Estimates for ideal, clean interfaces

When a cubic VTc(110)/hexagonal LaZn5(10-10) junction is calculated with surrogate r2SCAN+rVV10, the work per unit area to separate the interface into two free surfaces is 3.5 J/m2.
When Y(0001)/NbC(001) is calculated with surrogate r2SCAN+rVV10 (remark: this method has passed no lab check, and failed one on pairs that react), the reversible work per unit area to separate the interface into two free surfaces is 2.86 J/m2.
We ran surrogate r2SCAN+rVV10 on an orthorhombic Pt2Ge3(100)/hexagonal AlB2(0001) junction and found that its work per unit area to separate the interface into two free surfaces is 3.02 J/m2.
When Pt(001) on Ti2N(101) (anti-rutile structure) is calculated with surrogate r2SCAN+rVV10 (remark: this method has passed no lab check, and failed one on pairs that react), the reversible work per unit area to separate the interface into two free surfaces is 4.68 J/m2.
When a cubic Ge(100)/cubic Na2O(111) junction is calculated with surrogate r2SCAN+rVV10, the work per unit area to separate the interface into two free surfaces is 0.46 J/m2.
When Be(0001) on NbB(111) (CrB structure) is calculated with surrogate r2SCAN+rVV10 (remark: this method has passed no lab check, and failed one on pairs that react), the reversible work per unit area to separate the interface into two free surfaces is 3.67 J/m2.
When Fm-3m Al(111) on Pnma Sr3GeO(010) is calculated with surrogate r2SCAN+rVV10 (remark: this method failed a lab check: work of separation), the work per unit area to separate the interface into two free surfaces is 1.2 J/m2.
We ran surrogate r2SCAN+rVV10 on I4/mmm In(110) on Pm-3m VRh3(100) and found that its work per unit area to separate the interface into two free surfaces is 3.23 J/m2.